Values estimated by a neural network for real and hypothetical materials (not first-principles results):

Crystal	Symmetry	Case	Functional	Ionization potential (IP) [eV]
Cs3In5Ga4	P21/c	(010) surface, from the bulk band edges	ML-r2SCAN	3.00